BaY2 (P63/mmc), Ba and Y on each other's sites, charge: 0
functional: ML-DFT-r2SCAN
antisite pair formation energy (nearby sites): 0.64 eV

HfO2–CoMn interface, with 4.5 interfacial O atoms per nm²
functional: ML-DFT-r2SCAN
remark: a learned potential made the glass; this method failed a lab check
effective work function: 4.68 eV